crystal	symmetry	theory	result
NiO<sub>5</sub>PtY<sub>2</sub>	P4/mbm	ML-r2SCAN	electron band mass 1.47 m₀
InSe(0001) [P6<sub>3</sub>/mmc]/InS(101) [Pnnm] junction	-	ML-r2SCAN+rVV10 with HSE06 band edges	valence band offset E<sub>v</sub>(InSe) − E<sub>v</sub>(InS) -0.24 eV